formula & space group & method & formation energy [eV per atom] \\
\hline
HfMn4W3 & Pmmm & ML-r2SCAN meta-GGA & 0.13 \\